Neural-network predictions for real and hypothetical materials:

According to ML-DFT-r2SCAN, intermetallic Ta5Ni (Cmcm, #63) has an interband ε2 (2 eV) of 26.4. According to ML-DFT-r2SCAN, lanthanum zinc germanide (La6ZnGe2) (Fm-3m, #225) has an interband ε2 (2 eV) of 19.4. At the ML-DFT-r2SCAN level, intermetallic ScRhSn2 (Cm, #8) shows an interband ε2 (2 eV) of 23.0. At the ML-DFT-r2SCAN level, NiSb2Si2 (Immm) shows an interband ε2 (2 eV) of 25.7. At the ML-DFT-r2SCAN level, TiAlNi7P3Au (P-62m, #189) shows an interband ε2 (2 eV) of 20.2. At the ML-DFT-r2SCAN level, Ca4La2Ti12Ni6S9 (P-4m2, #115) shows an interband ε2 (2 eV) of 13.7. According to ML-DFT-r2SCAN, calcium zirconium silicide (CaZr4Si3) (P4/mmm, #123) has an interband ε2 (2 eV) of 17.3. At the ML-DFT-r2SCAN level, intermetallic Ba2CaY3In4 (P-4m2, #115) shows an interband ε2 (2 eV) of 14.5. At the ML-DFT-r2SCAN level, intermetallic SrYAl (R-3m, #166) shows an interband ε2 (2 eV) of 16.2. According to ML-DFT-r2SCAN, calcium lanthanum copper silicide (CaLaCuSi3) (Fmmm, #69) has an interband ε2 (2 eV) of 15.8. At the ML-DFT-r2SCAN level, yttrium ruthenium iridium carbide (YRu2IrC) (P4/mmm, #123) shows an interband ε2 (2 eV) of 17.4. At the ML-DFT-r2SCAN level, lanthanum sulfide (La5S3) (Cmmm, #65) shows an interband ε2 (2 eV) of 8.3. According to ML-DFT-r2SCAN, Ti2WN (Cmcm) has an interband ε2 (2 eV) of 24.1. According to ML-DFT-r2SCAN, Cu2AsSb4 (I-42m) has an interband ε2 (2 eV) of 19.0. At the ML-DFT-r2SCAN level, intermetallic NiRh4Ga5 (P4/mmm, #123) shows an interband ε2 (2 eV) of 14.1. At the ML-r²SCAN+rVV10 level, Ba3Nd3Se4S2 (R-3m) shows an interband ε2 (2 eV) of 0.87. At the ML-DFT-r2SCAN level, La2Y6Sc3SbRu4 (R3m) shows an interband ε2 (2 eV) of 19.7. According to ML-DFT-r2SCAN, intermetallic ScTiNi4 (F-43m, #216) has an interband ε2 (2 eV) of 21.7. At the ML-DFT-r2SCAN level, intermetallic LaPd2Ga2 (Imma, #74) shows an interband ε2 (2 eV) of 12.2. According to ML-DFT-r2SCAN, Ba2Sc3AuSn4 (P-4m2) has an interband ε2 (2 eV) of 16.5. At the ML-DFT-r2SCAN level, zirconium niobium vanadium phosphide (ZrNbVP2) (R3m, #160) shows an interband ε2 (2 eV) of 21.5. According to ML-DFT-r2SCAN, bismuth zirconium oxide (BiZrO4) (Cmmm, #65) has an interband ε2 (2 eV) of 0.659. According to ML-DFT-r2SCAN, intermetallic Mn3NbRu4 (I4/mmm, #139) has an interband ε2 (2 eV) of 32.4. At the ML-DFT-r2SCAN level, Hf4MnAl3 (Cm) shows an interband ε2 (2 eV) of 17.7.